Surrogate-model predictions

According to surrogate HSE06, B on Si's site next to F on C's site in 4H-SiC in P63mc (remark: shallow levels aren't counted) has a charge-state transition level (0/+) under the CBM of 1.24 eV.